Compound; Method; Remark; Effective work function [eV]
interface between crystalline WYC₂ and a-Al₂O₃; ML-r2SCAN; "a learned potential made the glass; this method failed a lab check"; 3.7
crystalline Ti3RuRh4 on amorphous Al2O3; ML-r2SCAN; "a learned potential made the glass; this method failed a lab check"; 4.3
interface between Pt₃Os and a-ZrO₂, with 7 interfacial O atoms per nm²; ML-r2SCAN; "a learned potential made the glass; this method failed a lab check"; 5.9
interface between YLa and a-HfSiO₄; ML-r2SCAN; "a learned potential made the glass; this method failed a lab check"; 3.7